Approximate values: calculated results with some random noise added.

Q: What is the approximate HSE06 with spin–orbit coupling valence band discontinuity ΔEv (positive if higher in the first layer) for Ga0.25Al0.75N/Ga0.9375Al0.0625N, (0001) orientation, at the in-plane lattice constant of AlN (remark: this method failed a lab check: barrier for holes)? A: about -0.55 eV.
For Al0.8125In0.1875P/Al0.625In0.375P, (001) orientation, at the in-plane lattice constant of GaAs, approximate HSE06 with spin–orbit coupling gives the valence band discontinuity ΔEv (positive if higher in the first layer) as 0.2 eV.
The approximate dielectric-dependent hybrid with spin–orbit coupling prediction for the valence band discontinuity ΔEv (positive if higher in the first layer) of β-Ga0.5Al1.5O3/β-AlGa0.75In0.25O3, (010) orientation, at the in-plane lattice constant of β-AlGaO3 (remark: this method failed a lab check: barrier for holes) is -0.02 eV.
The value we adopt for the approximate HSE06 with spin–orbit coupling valence band discontinuity ΔEv (positive if higher in the first layer) of Ge0.46875Si0.53125/Ge0.625Si0.375, (001) orientation, at the in-plane lattice constant of Si is -0.28 eV.
The approximate dielectric-dependent hybrid with spin–orbit coupling valence band discontinuity ΔEv (positive if higher in the first layer) for La0.5Bi0.5Al0.75Sc0.25O3/LaAlO3, (001) orientation, at the in-plane lattice constant of La0.5Bi0.5Al0.75Sc0.25O3 is 0.23 eV.
For KTaO3/SrTiO3, (001) orientation, at the in-plane lattice constant of SrTiO3, the approximate dielectric-dependent hybrid with spin–orbit coupling valence band discontinuity ΔEv (positive if higher in the first layer) is about -0.55 eV.
For the valence band discontinuity ΔEv (positive if higher in the first layer) of Hg0.5Zn0.5S/Hg0.125Mg0.875S on ZnSe(001), approximate HSE06 with spin–orbit coupling yields 0.71 eV.
The short answer is that the approximate HSE06 with spin–orbit coupling valence band discontinuity ΔEv (positive if higher in the first layer) for GaSb/InSb0.5625P0.4375, (001) orientation, at the in-plane lattice constant of GaSb is about 0.01 eV.
The predicted valence band discontinuity ΔEv (positive if higher in the first layer) for MgTe0.125S0.875/ZnTe0.1875Se0.8125, (001) orientation, at the in-plane lattice constant of GaAs, using approximate HSE06 with spin–orbit coupling, is -0.75 eV.
When ZnO/Mg0.25Cd0.0625Zn0.6875O, (0001) orientation, at the in-plane lattice constant of ZnO (remark: this method failed a lab check: barrier for holes) is treated with approximate HSE06 with spin–orbit coupling, the valence band discontinuity ΔEv (positive if higher in the first layer) is 0.14 eV.
In approximate HSE06 with spin–orbit coupling, the valence band discontinuity ΔEv (positive if higher in the first layer) associated with Ge0.375Si0.625/Si, (001) orientation, at the in-plane lattice constant of Si0.65625Ge0.34375 is about 0.2 eV.
The approximate HSE06 with spin–orbit coupling value of the valence band discontinuity ΔEv (positive if higher in the first layer) for Ge0.375Si0.625/Ge, (110) orientation, at the in-plane lattice constant of Si0.25Ge0.75 is -0.37 eV.
As for β-Al0.25In0.5Ga1.25O3/β-Ga0.75Al1.25O3, (010) orientation, at the in-plane lattice constant of β-Ga2O3 (remark: this method failed a lab check: barrier for holes), the valence band discontinuity ΔEv (positive if higher in the first layer) with approximate dielectric-dependent hybrid with spin–orbit coupling comes out at 0.16 eV.
The table lists the approximate HSE06 with spin–orbit coupling valence band discontinuity ΔEv (positive if higher in the first layer) for InP/In0.5625Al0.3125Ga0.125As, (001) orientation, at the in-plane lattice constant of InP as -0.54 eV.
Checked the approximate HSE06 with spin–orbit coupling valence band discontinuity ΔEv (positive if higher in the first layer) for GaAs/Ga0.3125Al0.6875As, (110) orientation, at the in-plane lattice constant of GaAs and got about 0.46 eV.
Next is β-Al1.25In0.5Ga0.25O3/β-In0.25Al0.75GaO3, (001) orientation, at the in-plane lattice constant of β-Al0.75In0.25GaO3 (remark: this method failed a lab check: barrier for holes), where approximate dielectric-dependent hybrid with spin–orbit coupling puts the valence band discontinuity ΔEv (positive if higher in the first layer) at -0.23 eV.
